Surrogate-model predictions

| compound | method | remark | ideal work of separation [J/m2] |
|---|---|---|---|
| Fm-3m Ag(100) on P-3m1 CaZn2P2(0001) | ML-predicted r2SCAN+rVV10 | this method failed a lab check: work of separation | 1.25 |
| Pm-3n W(100)/Pm-3m Ca3BiN(110) stack | ML-predicted r2SCAN+rVV10 | this method failed a lab check: work of separation | 2.17 |
| R-3m Pt2Te3(0001)/F-43m BAs(111)B stack | ML-predicted r2SCAN+rVV10 | this method failed a lab check: work of separation | 0.4 |
| R-3c InF3(0001)/I-42d AgGaS2(101) stack | ML-predicted r2SCAN+rVV10 | - | 0.41 |
| Pnma Ni2Ge(100)/P-421c Pd4S(001) stack | ML-predicted r2SCAN+rVV10 | - | 3.64 |
| Nb(110) coating on Re-terminated ReB2(0001) | ML-predicted r2SCAN+rVV10 | this method has passed no lab check, and failed one on pairs that react | 5.42 |
| R-3m RbHoSe2(10-11)/I4/mmm La2O2Te(102) stack | ML-predicted r2SCAN+rVV10 | - | 0.7 |
| R-3m Ca2PI(10-14) on Amm2 BaTiO3(100) | ML-predicted r2SCAN+rVV10 | - | 1.04 |
| Im-3 IrAs3(110)/Fm-3m SrCl2(110) stack | ML-predicted r2SCAN+rVV10 | - | 0.62 |
| P63/mmc Co(10-10)/P63/mmc Ti2InN(0001) stack | ML-predicted r2SCAN+rVV10 | - | 4.92 |
| Pnma SrGd2O4(001) on F-43m BAs(110) | ML-predicted r2SCAN+rVV10 | - | 1.16 |
| Fm-3m Pt(110)/Pnma LaLuO3(001) stack | ML-predicted r2SCAN+rVV10 | this method failed a lab check: work of separation | 2.03 |
| Pnma Ca2Ge(100)/P4/nmm BaZrN2(001) stack | ML-predicted r2SCAN+rVV10 | - | 1.14 |
| P6/mmm YSi2(10-10)/R-3 Pd20Te7(01-12) stack | ML-predicted r2SCAN+rVV10 | - | 2.9 |
| R-3m BaNiF6(11-20)/I-42d CuAlS2(101) stack | ML-predicted r2SCAN+rVV10 | - | 0.77 |
| Pm-3m Sc3InN(111)/P-3m1 Ta2C(01-11) stack | ML-predicted r2SCAN+rVV10 | - | 3.61 |